Predictions of a model fitted to DFT (not first-principles results):

We ran ML-r2SCAN+rVV10 with HSE06 band edges on F-43m ZrCoBi(110) on P-4m2 InGaAs2(100) [zincblende (110)] and found that its valence offset (film less substrate) is 0.1 eV.

We ran ML-r2SCAN+rVV10 with HSE06 band edges on the tetragonal BaTiO3(100)/orthorhombic Te2SO7(010) heterointerface, lattice match 3 and found that its valence offset (film less substrate) is 3.0 eV.

We ran ML-r2SCAN+rVV10 with HSE06 band edges on the tetragonal Si3Ge(210) [diamond structure (310)]/tetragonal LaOF(100) heterointerface and found that its valence offset (film less substrate) is 3.7 eV.

We ran ML-r2SCAN+rVV10 with HSE06 band edges on Pnma GeSe(001) on P2/c ZnWO4(010) and found that its valence offset (film less substrate) is 2.9 eV.

We ran ML-r2SCAN+rVV10 with HSE06 band edges on the cubic Li2Se(110)/cubic Rb2S(110) heterointerface and found that its valence offset (film less substrate) is 0.1 eV.

When the tetragonal Sr3SiO5(110)/hexagonal WSe2(0001) heterointerface is calculated with ML-r2SCAN+rVV10 with HSE06 band edges, the valence offset (film less substrate) is -0.1 eV.

When the cubic NaBr(100)/pyroxene-type BiGaO3(001) heterointerface, lattice match 3 is calculated with ML-r2SCAN+rVV10 with HSE06 band edges, the valence offset (film less substrate) is -0.2 eV.

When the cubic PbSe(110)/sillenite-type Bi12SiO20(110) heterointerface is calculated with ML-r2SCAN+rVV10 with HSE06 band edges, the valence offset (film less substrate) is 2.0 eV.